crystal  method  remark  n-type Schottky barrier [eV]
PdTe<sub>2</sub>–1L PtSe<sub>2</sub> interface  ML-r2SCAN+rVV10 with HSE06 band edges  this method failed a lab check  0.75
Tl(0001)–1L Bi<sub>2</sub>Se<sub>3</sub> interface  ML-r2SCAN+rVV10 with HSE06 band edges  this method failed a lab check  -0.89
Ca<sub>2</sub>N–1L HfS<sub>2</sub> interface  ML-r2SCAN+rVV10 with HSE06 band edges  this method failed a lab check  0.17
monolayer arsenene on Ag(110)  ML-r2SCAN+rVV10 with HSE06 band edges  this method failed a lab check  0.50
monolayer ZrNCl on TiS2  ML-r2SCAN+rVV10 with HSE06 band edges  this method failed a lab check  1.37
Ag(111)–1L ZrNCl interface  ML-r2SCAN+rVV10 with HSE06 band edges  this method failed a lab check  0.12
AuIn<sub>2</sub>(111)–1L SnS interface  ML-r2SCAN+rVV10 with HSE06 band edges  this method failed a lab check  0.83
monolayer BiOBr on TaS2  ML-r2SCAN+rVV10 with HSE06 band edges  this method failed a lab check  1.23